Surrogate-model predictions

[surrogate HSE06] α-quartz SiO2, Br on O's site next to Zr on Si's site (remark: shallow levels aren't counted): transition level above valence band (+2/+1) = 0.42 eV